formula; symmetry; functional; formation energy per atom [eV per atom]
ErHgTl; P63mc, hexagonal; ML-DFT-LDA; -0.42
BaV2O2F8; Pna21, orthorhombic; ML-r²SCAN+rVV10; -3.30